Surrogate-model predictions

surrogate r2SCAN run on Si in Fd-3m, I migration by the interstitial mechanism, diamond-cubic, charge +1 finished: long-range migration barrier = 1.79 eV
ML-estimated r2SCAN run on BeO in P63mc, In migration by the interstitial mechanism, wurtzite, charge +3 finished: activation energy for migration = 1.89 eV